Estimates from a network trained on simulations for possibly hypothetical materials (not simulated directly):

Crystal, Space group, Theory, Shear modulus of elasticity [GPa]
TlMnVSe3, Cmcm, ML-r²SCAN, 18
Tl2BiBr5, P1, ML-r²SCAN+rVV10, 6
AgCuGe2Se4, Fmm2, ML-r²SCAN+rVV10, 17
LaFe3C3, Pnma, ML-r²SCAN, 81
Zn2TiRh2, I4/mmm, ML-r²SCAN, 72
NbSb3S8, R-3m, ML-r²SCAN+rVV10, 19
NaAuZnSnTe4, I-4, ML-r²SCAN+rVV10, 10
In3Se4Br, Cc, ML-r²SCAN+rVV10, 13
Sr4Pt, Pm-3m, ML-r²SCAN, 11
Na4MgWO6, C2/m, ML-r²SCAN+rVV10, 66
CuScSb2Se5, Cmc21, ML-r²SCAN+rVV10, 19
HfSn2O6, P21/c, ML-r²SCAN+rVV10, 94
Ba2Ca2BiSbO, I4mm, ML-r²SCAN+rVV10, 29
Zr3Fe6Rh3Ga4, Cm, ML-r²SCAN, 58
Ba3HoAu3Se8, P1, ML-r²SCAN, 16
Cd2Zn5FeSnS9, Cm, ML-r²SCAN, 24